Machine-learning estimates, not calculations

* wurtzite BeO, nearest-neighbour pair of substitutional N on the O site and Si on the Be sublattice: estimated HSE06 stabilization energy of the pair in N_O(-1) + Si_Be(+2) → N_O–Si_Be(+1) 2.86 eV
* wurtzite GaN, Be_i-O_i pair: surrogate HSE06 complex binding energy, Be_i(+2) + O_i(0) → Be_i–O_i(+2) 0.81 eV
* zinc-blende CdTe (space group F-43m), one Ga atom in place of a host Cd atom and a single Li atom replacing Cd on neighbouring sites: ML-estimated HSE06 pair binding energy (Ga_Cd(+1) + Li_Cd(-1) → Ga_Cd–Li_Cd(0)) 0.32 eV
* zinc-blende SiGe (space group F-43m), P substituting for Si beside Mg replacing a Si atom, an ordered alloy: ML-HSE06 binding energy (positive if they attract) (Mg_Si(-2) + P_Si(+1) → Mg_Si–P_Si(-1)) 0.67 eV
* hexagonal BN, Y on B's site next to interstitial Co: ML-predicted HSE06 defect-pair binding energy for Y_B(0) + Co_i(-1) → Y_B–Co_i(-1) 1.85 eV
* Si, defect pair of interstitial lithium and interstitial vanadium: ML-estimated HSE06 hybrid DFT (remark: shallow levels aren't counted) (2+/+) double donor level below the conduction band 0.61 eV
* wurtzite AlN (space group P63mc), Mn on Al's site next to Sn on Al's site: estimated HSE06 E_B (neutral) 3.01 eV
* 4H-SiC (space group P63mc), Al on Si's site next to interstitial vanadium (V, which isn't a vacancy): ML-predicted HSE06 (remark: shallow levels aren't counted) (+/0) donor level below the conduction band 1.17 eV
* zinc-blende GaAs, nearest-neighbour pair of In on the Ga sublattice and Cl substituting for As: surrogate HSE06 (remark: shallow levels aren't counted) position of the +2/0 level above the VBM 0.89 eV
* InGaZnO4 (space group P2/m), Al_Ga substitutional defect paired with the Se-on-O substitution at nearest-neighbour distance, an ordered alloy: ML-HSE06 binding energy of the pair in charge state +4 0.18 eV
* monoclinic HfO2 (space group P21/c), nitrogen interstitial beside silver on the hafnium site: estimated HSE06 fixed-charge binding energy (q = +2) 2.19 eV
* bixbyite Y2O3, interstitially diffusing Lu carrying total charge +3: ML-predicted r2SCAN energy barrier for diffusion (excluding formation) 1.91 eV
* HfZrO4 (space group Pc), Ge on Hf's site next to Si on Hf's site, an ordered alloy: surrogate HSE06 complex binding energy, Ge_Hf(-2) + Si_Hf(0) → Ge_Hf–Si_Hf(-2) 0.69 eV
* diamond (C), Be on the C site paired with a Be atom at an interstitial site: ML-estimated HSE06 (remark: shallow levels aren't counted) ε(+1/0) − E_V 0.62 eV
* 3C-GaP, bromine on the phosphorus site paired with silicon replacing a gallium atom: ML-predicted HSE06 complex binding energy with E_F at mid-gap -0.69 eV
* Si3N4, Se(N) diffusing via V(N) carrying total charge -2, β-phase: ML-r2SCAN migration energy 5.09 eV
* zinc-blende AlAs, P-on-Al substitution and the Si_Al substitutional defect side by side: estimated HSE06 reaction energy gain for P_Al(+1) + Si_Al(+1) → P_Al–Si_Al(+2) -0.24 eV
* monoclinic ZrO2, Sn occupying one Zr site with Ta at a site normally held by Zr as its nearest neighbour: estimated HSE06 (remark: shallow levels aren't counted) (+1/-1) level measured from the valence band maximum 4 eV
* cuprite Cu2O, Br on O's site next to Si on Cu's site: ML-estimated HSE06 defect-pair binding energy for Br_O(-1) + Si_Cu(+1) → Br_O–Si_Cu(0) 0.86 eV
* α-Al2O3, extra Li atom between lattice sites adjacent to substitutional C on the O site: ML-predicted HSE06 (remark: shallow levels aren't counted) transition level above valence band (0/-1) 4.58 eV
* β-Ga2O3, missing Ga atom beside Li on the Ga site: estimated HSE06 (remark: shallow levels aren't counted) +2/+1 transition level relative to the CBM (downward) 3.42 eV
* bulk 2H-WS2, interstitial Fe atom immediately neighbouring a single Zn atom replacing W: estimated HSE06 (remark: shallow levels aren't counted) -1/-2 ionization level above the VBM 1.4 eV
* rutile SnO2 (space group P42/mnm), first-neighbour pair formed by the K_i defect and As occupying one O site: ML-predicted HSE06 (remark: shallow levels aren't counted) transition level above valence band (+4/+2) 1.03 eV
* wurtzite ZnO (space group P63mc), complex of As on the O site and a C_O substitution: estimated HSE06 binding energy (attraction positive) for As_O(0) + C_O(+2) → As_O–C_O(+2) 2.28 eV
* fluorite CaF2, Be_Ca-H_i pair: ML-estimated HSE06 energy lowering upon pairing, Be_Ca(0) + H_i(+1) → Be_Ca–H_i(+1) 1.08 eV
* zinc-blende ZnSe, +2 state of the interstitial Cr atom: estimated HSE06 long-range migration barrier 0.69 eV
* anatase TiO2 (space group I41/amd), complex of B in place of one Ti atom and S on the O site: ML-estimated HSE06 binding energy of the +5 complex 2.96 eV
* garnet Y3Al5O12, As_O–V_O pair [-1]: ML-predicted r2SCAN rate-limiting migration barrier 3.67 eV
* bixbyite In2O3 (space group Ia-3), lanthanum replacing an indium atom paired with a scandium atom occupying an indium site: ML-predicted HSE06 (remark: shallow levels aren't counted) location of ε(+1/0) above the valence band edge 0.51 eV
* tetragonal SrTiO3 (space group I4/mcm), F atom occupying an O site paired with a Hf_Sr substitution: surrogate HSE06 defect-pair binding energy for F_O(+1) + Hf_Sr(+1) → F_O–Hf_Sr(+2) -0.13 eV
* rutile GeO2, 1NN complex of the As-on-Ge substitution with the Ba_Ge substitutional defect: ML-estimated HSE06 (remark: shallow levels aren't counted) ε(+1/0) measured down from the conduction band edge 2.71 eV
* ZnTe, Ru in interstitial configuration with charge +1, zinc-blende: ML-predicted r2SCAN migration enthalpy 0.82 eV